Machine-learning estimates, not calculations

Crystal; Method; Remark; Work of separation [J/m²]
Cmmm Nb5B6(010) on R-3m Bi2Te3(0001); ML-estimated r²SCAN+rVV10; this method failed a lab check: work of separation; 2.3
CoPt(001)/zinc aluminum selenide (001); ML-estimated r²SCAN+rVV10; this method failed a lab check: work of separation; 1.8
Ti2InN(0001)/barium aluminate (0001); ML-estimated r²SCAN+rVV10; this method failed a lab check: work of separation; 2.5
V3B2(100)/titanium diantimonide (110); ML-estimated r²SCAN+rVV10; -; 3.4
tetrapalladium sulfide (100)/Ca3VN3(010); ML-estimated r²SCAN+rVV10; this method failed a lab check: work of separation; 1.9
NiMnSb(110)/Bi3Se4(0001); ML-estimated r²SCAN+rVV10; -; 1.2
K2MgH4(001)/strontium hafnate (001); ML-estimated r²SCAN+rVV10; -; 0.5
iron(100)/InGaN2(100) [wurtzite (11-20)]; ML-estimated r²SCAN+rVV10; this method failed a lab check: work of separation; 2.6
tetragonal germanium dioxide (100)/potassium sulfide (110); ML-estimated r²SCAN+rVV10; -; 0.6
P4/mmm CoPt(001) on I4/mcm Mo5Si3(100); ML-estimated r²SCAN+rVV10; -; 4.9
strontium(001)/lanthanum indate (100) stack; ML-estimated r²SCAN+rVV10; this method failed a lab check: a work of adhesion's change between two substrates; 1.8
Pmmn Ag3Sn(001) on P4/mmm CuAu(001); ML-estimated r²SCAN+rVV10; -; 2.6
TaRuSb(110)/magnesium scandium sulfide (110); ML-estimated r²SCAN+rVV10; -; 1.6
P6/mmm SrAg5(11-21) on C2/m TaSb2(20-1); ML-estimated r²SCAN+rVV10; -; 1.6
radium(100)/yttrium monoselenide (100); ML-estimated r²SCAN+rVV10; -; 0.5
zinc fluoride (100)/cubic cadmium selenide (100); ML-estimated r²SCAN+rVV10; -; 0.4